Surrogate-model predictions

## monoclinic HfO2 (P21/c), N on O's site next to Na on Hf's site
estimated hybrid DFT (HSE06) results
binding energy Eb for (N_O–Na_Hf)⁺² from N_O⁺³ + Na_Hf⁻¹ (positive means attraction): 3.55 eV